Estimates for ideal, clean interfaces

{"formula": "F-43m ZnSe(110) on I4/mmm OsAl2(001)", "xc": "surrogate r2SCAN+rVV10", "work of separation [J m-2]": 1.1}
{"formula": "orthorhombic tantalum monoboride (111)/orthorhombic Zn2PN3(100)", "xc": "surrogate r2SCAN+rVV10", "remark": "this method failed a lab check: work of separation", "work of separation [J m-2]": 1.89}
{"formula": "Fd-3m YRh2(100) on P4/nmm ZrSiSe(001)", "xc": "surrogate r2SCAN+rVV10", "work of separation [J m-2]": 1.64}
{"formula": "C54-type titanium disilicide (010) with a cobalt(0001) overlayer", "xc": "surrogate r2SCAN+rVV10", "remark": "this method has passed no lab check, and failed one on pairs that react", "work of separation [J m-2]": 3.82}
{"formula": "Cd(0001) on NiSi(111) (MnP structure)", "xc": "surrogate r2SCAN+rVV10", "remark": "this method has passed no lab check, and failed one on pairs that react", "work of separation [J m-2]": 1.6}
{"formula": "tetragonal SrNb4O6(001)/orthorhombic tantalum monoboride (010)", "xc": "surrogate r2SCAN+rVV10", "work of separation [J m-2]": 2.24}
{"formula": "Fm-3m AcH2(110) on R-3m NaInSe2(10-14)", "xc": "surrogate r2SCAN+rVV10", "remark": "this method failed a lab check: work of separation", "work of separation [J m-2]": 1.4}
{"formula": "P-3m1 Ta2C(10-10) on Cmc21 Ag2GeS3(100)", "xc": "surrogate r2SCAN+rVV10", "remark": "this method failed a lab check: work of separation", "work of separation [J m-2]": 2.86}
{"formula": "Pm-3m PrCd(110) on Fd-3m ZnAl2O4(100)", "xc": "surrogate r2SCAN+rVV10", "remark": "this method failed a lab check: work of separation", "work of separation [J m-2]": 2.75}
{"formula": "R-3m HgIn(01-12) on R3m KBrO3(11-20)", "xc": "surrogate r2SCAN+rVV10", "remark": "this method failed a lab check: work of separation", "work of separation [J m-2]": 0.48}
{"formula": "cubic germanium(100)/tetragonal thorium oxytelluride (001)", "xc": "surrogate r2SCAN+rVV10", "work of separation [J m-2]": 0.94}
{"formula": "hexagonal Sc5Si3(10-10)/rhombohedral KLaO2(10-14)", "xc": "surrogate r2SCAN+rVV10", "remark": "this method failed a lab check: work of separation", "work of separation [J m-2]": 1.19}
{"formula": "hexagonal zirconium diboride (0001)/cubic lead(111)", "xc": "surrogate r2SCAN+rVV10", "work of separation [J m-2]": 2.5}
{"formula": "cubic Co2MnGa(111)/cubic gallium arsenide (111)A", "xc": "surrogate r2SCAN+rVV10", "remark": "this method failed a lab check: work of separation", "work of separation [J m-2]": 2.77}
{"formula": "cubic PtAl(110)/monoclinic zirconium tritelluride (10-1)", "xc": "surrogate r2SCAN+rVV10", "work of separation [J m-2]": 1.51}
{"formula": "cubic YRh2(100)/rhombohedral KPrO2(10-14)", "xc": "surrogate r2SCAN+rVV10", "remark": "this method failed a lab check: work of separation", "work of separation [J m-2]": 1.29}
{"formula": "trigonal zirconium diselenide (0001)/cubic zinc sulfide (111)B", "xc": "surrogate r2SCAN+rVV10", "work of separation [J m-2]": 0.35}
{"formula": "tetragonal pentamolybdenum trisilicide (110)/cubic Ti3InN(110)", "xc": "surrogate r2SCAN+rVV10", "work of separation [J m-2]": 4.11}
{"formula": "Fm-3m PaN(100) on I41/amd TiO2(101)", "xc": "surrogate r2SCAN+rVV10", "remark": "this method failed a lab check: work of separation", "work of separation [J m-2]": 2.31}
{"formula": "I41md NbAs(101) on Pmmn CuTe(001)", "xc": "surrogate r2SCAN+rVV10", "work of separation [J m-2]": 0.97}
{"formula": "trigonal tin diselenide (0001)/cubic cadmium fluoride (111)", "xc": "surrogate r2SCAN+rVV10", "work of separation [J m-2]": 0.38}
{"formula": "cubic TiRe(110)/tetragonal ditantalum silicide (211)", "xc": "surrogate r2SCAN+rVV10", "work of separation [J m-2]": 5.45}
{"formula": "orthorhombic barium iodide (101)/cubic beryllium selenide (110)", "xc": "surrogate r2SCAN+rVV10", "work of separation [J m-2]": 0.4}
{"formula": "orthorhombic praseodymium scandate (001)/tetragonal InGaP2(112) [zincblende (110)]", "xc": "surrogate r2SCAN+rVV10", "work of separation [J m-2]": 1.36}